Machine-learning estimates, not calculations

the Fm-3m CoSi2(111)/I4/mmm WSi2(101) interface was studied in surrogate r²SCAN+rVV10, where its work of separation equals 2.8 J/m². Within surrogate r²SCAN+rVV10, the Cmcm ScGe(001)/Fm-3m PrN(100) interface (remark: this method failed a lab check: work of separation) is found to have a work of separation of 1.2 J/m².